Predictions of a model fitted to DFT for possibly hypothetical materials (not simulated directly)

Pt (111)/PbO (001) interface / ML-r²SCAN+rVV10 with HSE06 band edges / Ec − EF at the interface 0.94 eV
TiAl (101)/KBr (110) interface / ML-r²SCAN+rVV10 with HSE06 band edges / Ec − EF at the interface 1.38 eV